# Properties predicted by machine learning for known or invented materials (not simulated directly)

| Formula | Theory | Schottky barrier Φn [eV] |
|---|---|---|
| rutile-type TiO2(100) covered by NiAl(110) | ML-r2SCAN+rVV10 with HSE06 band edges | 0.3 |
| BaO(001) covered by Cd(0001) | ML-r2SCAN+rVV10 with HSE06 band edges | 1.4 |
| CuZn(110) on Si3N4(10−10) (β-silicon nitride structure) | ML-r2SCAN+rVV10 with HSE06 band edges | 3.6 |
| TiAl(101) on BN(0001) (layered boron nitride structure) | ML-r2SCAN+rVV10 with HSE06 band edges | 3.1 |